The following values are all machine-learning estimates of the named functional's results, rather than calculations or measurements. Some random noise has been added.

Applied to the CoAl(110)/Co-terminated CoSi(111) (FeSi structure) interface after the addition of 9.8 Al atoms per square nanometre (remark: this method has passed no lab check, and failed one on pairs that react), ML-estimated r2SCAN+rVV10 gives the work of separation (relaxed separated slabs minus the joined interface, per unit area, with the impurity on its preferred side) as 3.16 J/m².
For reference, the ML-estimated r2SCAN+rVV10 impurity-modified work of separation for a layer of Au(111) on a substrate of TaSi$_{2}$(10$\bar{1}$1) (C40 structure) with 6.3e14 B atoms per square centimetre sandwiched between them (remark: this method has passed no lab check, and failed one on pairs that react) is 2.11 J/m².
Here the relaxed work of separation (cost per unit area of detaching the film, with the impurity on the more favourable face) for the Pd(001)/CdF$_{2}$(111) (fluorite structure) stack with H at 0.20 monolayer coverage between the layers (remark: this method failed a lab check: a work of adhesion's change between two substrates) is given by ML-estimated r2SCAN+rVV10 as about 0.8 J/m².
ML-estimated r2SCAN puts the relaxed work of separation (cost per unit area of detaching the film, with the impurity on the more favourable face) for Ag(001) on ZrN(001) (rock salt structure) with 10.5 atoms of Cl per square nanometre between them (remark: not checked against measurements) at 0.8 J/m².
The relaxed separation energy per unit area for the Cd(0001)/ZrO$_{2}$(100) (polar orthorhombic hafnia structure) junction incorporating an amount of P equivalent to 0.20 ML (remark: not checked against measurements), according to ML-estimated r2SCAN, is 0.2 J/m².
The short answer is that the ML-estimated r2SCAN+rVV10 work of separation after relaxation for Sn(100)/W-terminated W$_{2}$B(001) (CuAl2 structure) with Zr impurities at 7.0e14 cm⁻² between film and substrate (remark: this method has passed no lab check, and failed one on pairs that react) is 2.89 J/m².
